Sr3MoCoO6 [C2/c, no. 15]; ML-r2SCAN+U and HSE06; electronic permittivity: 4.3
NaHf2N3 [I4/mmm], (101) surface; ML-r2SCAN; ionization energy: 3.8 eV
Cu2MgTe2 [P-3m1, no. 164]; ML-r2SCAN; hole mass: 0.5 m_e
ZrMn2Co2Pd [C2/m, no. 12]; ML-r2SCAN, quasi-harmonic to first order; mean linear thermal expansion at 300 K by r2SCAN: 11 10⁻⁶/K
La2In12GePt2 [I4/mcm, no. 140]; ML-r2SCAN; bulk modulus: 68 GPa
Cs2Au3Bi5 (010) [Ibam, no. 72]; ML-r2SCAN+rVV10; surface energy: 0.4 J/m2
Fm-3m Au(111) on Pm-3m CsPbF3(110); ML-r2SCAN+rVV10 (remark: this method failed a lab check); work of separation: 0.5 J/m²
La0.5Bi0.5Al0.25Sc0.75O3/NaTaxNb1−xO3 (x = 0.5) heterojunction, strained to KTaO3 (001); an ML model of a dielectric-dependent hybrid + SOC (remark: this method failed a lab check); electron barrier from the first layer into the second: -0.9 eV
NaSbF6 [Fm-3m, no. 225]; ML-r2SCAN; shear modulus: 11 GPa
ordered SnSe0.125S0.875 [Pmm2, no. 25]; ML-r2SCAN; static permittivity: 35
Ir4Ge3 [I-43d]; ML-r2SCAN; predicted band gap: 0.0 eV
P4_2/mnm TaO2(110)/R-3m Ba2PCl(10-14) Schottky contact; ML-r2SCAN+rVV10 with HSE06 band edges (remark: this method failed a lab check); electron barrier: 0.5 eV